Surrogate-model predictions

1. o-HfO2 (space group Pca21), Ta substituting for Hf beside a Nb atom occupying a Hf site: estimated HSE06 (remark: shallow levels aren't counted) -6/-8 thermodynamic level (from VBM) 6.07 eV
2. 4H-SiC, nearest-neighbor pair of C replacing a Si atom and As replacing a C atom: estimated HSE06 (remark: shallow levels aren't counted) transition level above valence band (0/-1) 3.04 eV